Properties predicted by machine learning for materials that may not exist (not calculations):

Calculations on amorphous Al2O3 with an IrOs metal gate with ML-r2SCAN meta-GGA (remark: a learned potential made the glass; this method failed a lab check) yield a metal gate effective work function of 4.76 eV.
Calculations on amorphous Al2O3 with a Co3Ba metal gate with ML-r2SCAN meta-GGA (remark: a learned potential made the glass; this method failed a lab check) yield a metal gate effective work function of 3.31 eV.